Rough figures, taken from calculations and perturbed at random

Crystal	Symmetry	Case	Theory	Remark	Result
tetragonal SnO	P4/nmm, tetragonal	diffusion of interstitial Ru, q = +1, unpaired electrons: 1	approximate r²SCAN	The search reached its limit of time before it had tried every likely hop, so a lower path is likelier than usual	migration energy for two-dimensional diffusion in the (0 0 1) plane 0.68 eV
polar orthorhombic HfO2	Pca2_1, orthorhombic	diffusion of interstitial P, q = -1	approximate r²SCAN	-	energy barrier for migration along [1 0 0] 1.13 eV
ordered crystalline ZnGaInO4	P2/m, monoclinic	diffusion of interstitial Li, q = +1	approximate HSE	-	energy barrier for migration along [0 1 0] 0.54 eV
hexagonal La2O3	P-3m1, trigonal	diffusion of interstitial Sn, q = +4	approximate r²SCAN	-	migration energy for two-dimensional diffusion in the (0 0 1) plane 1.21 eV
zincblende ZnTe	F-43m, cubic	diffusion of interstitial Br, q = +1	approximate r²SCAN	The final single points moved r2SCAN's barrier by -0.15 eV, so it depends on the k-points, or on which electronic state a run finds	energy barrier for three-dimensional migration 1.06 eV
α-quartz SiO2	P3_221, trigonal	diffusion of interstitial Be, q = +2	approximate r²SCAN	-	energy barrier for migration along [0 0 1] 0.54 eV
4H-SiC	P6_3mc, hexagonal	diffusion of the Bi_Si-V_Si complex, q = +1, unpaired electrons: 2	approximate r²SCAN	-	migration energy for two-dimensional diffusion in the (0 0 1) plane 6.46 eV
ZrO2	P21/c	As migration by the interstitial mechanism, monoclinic, charge +5	approximate HSE	-	energy barrier for migration along [1 0 1] 2.4 eV
diamond-cubic C	Fd-3m, cubic	diffusion of the Si_C-V_C complex, q = -2	approximate r²SCAN	-	energy barrier for three-dimensional migration 7.8 eV
zincblende GaP	F-43m, cubic	diffusion of interstitial vanadium, q = +2, unpaired electrons: 3	approximate r²SCAN	-	energy barrier for three-dimensional migration 1.75 eV
rutile GeO2	P4_2/mnm, tetragonal	diffusion of the Al_Ge-V_Ge complex, q = -5	approximate HSE	The guest and the vacancy have formal charges of one sign, so they may repel, and be kept together only by the definition	energy barrier for migration along [1 -1 0] 2.68 eV
rocksalt TaC	Fm-3m, cubic	diffusion of interstitial H	approximate r²SCAN	-	energy barrier for three-dimensional migration 0.62 eV
rhombohedral YOF	R-3m, rhombohedral	diffusion of interstitial Fe, q = +1, unpaired electrons: 3	approximate r²SCAN	-	migration energy for two-dimensional diffusion in the (0 0 1) plane 2.82 eV
tetragonal TiSrO3	I4/mcm, tetragonal	diffusion of interstitial H, q = +1	approximate HSE	-	energy barrier for three-dimensional migration 0.22 eV
zincblende CdTe	F-43m, cubic	diffusion of the Cl_Te-V_Te complex, q = +3	approximate r²SCAN	The guest and the vacancy have formal charges of one sign, so they may repel, and be kept together only by the definition; The lowest form's or the saddle's largest moves, in the smaller cell and then in HSE06, add up to over 0.8 Å, so HSE06's value is less sure	energy barrier for three-dimensional migration 0.71 eV
Ti	P63/mmc	Ta migration by the vacancy mechanism, hcp, on Ti's site, paired with a vacancy of Ti	approximate r²SCAN	-	energy barrier for three-dimensional migration 0.42 eV